Machine-learning estimates, not calculations

Within estimated r2SCAN, the -1 state of N on O moving with a neighbouring V_O in ZrO2 (P42/nmc) (tetragonal) is found to have a migration barrier of 2.29 eV.

Substitutional C on the O sublattice diffusing with a O vacancy in the -2 charge state in wurtzite ZnO was studied in estimated r2SCAN, where its diffusion barrier equals 2.73 eV.

Within estimated r2SCAN, Al migration by the interstitial mechanism in ZnSe (F-43m) (zinc-blende, charge -1) is found to have an energy barrier for diffusion (excluding formation) of 1.01 eV.

Within estimated r2SCAN, Ba_Al–V_Al pair with charge -4 in wurtzite AlN is found to have a migration barrier of 3.04 eV.

Co_i carrying total charge 0 in GeO2 (α-quartz) was studied in ML-HSE06, where its migration barrier equals 0.38 eV.

The interstitial S atom with charge -2 in rhombohedral LaAlO3 was studied in ML-HSE06, where its activation energy for migration equals 1.29 eV.

Within surrogate r2SCAN, Co interstitial in charge state +2 in Ga2O3 (C2/m) (β-phase) is found to have a migration barrier of 0.28 eV.

S(C) diffusing via V(C), q = +1 in SiC (4H) was studied in ML-predicted HSE06, where its diffusion barrier equals 4.42 eV.

Migration of interstitial Au in BAs (F-43m) (zinc-blende, charge +1) was studied in ML-predicted r2SCAN, where its migration enthalpy equals 1.24 eV.

Within ML-estimated HSE06, the interstitial Ge atom in the -2 charge state in SiO2 (P3221) (α-quartz) is found to have a long-range migration barrier of 0.98 eV.

Within ML-estimated HSE06, the -1 state of I_C–V_C pair in C (diamond-cubic) is found to have a migration barrier of 9.94 eV.

Ag migration by the interstitial mechanism in MgO (Fm-3m) (rock-salt, charge 0) was studied in ML-r2SCAN, where its hopping barrier for long-range diffusion equals 0.29 eV.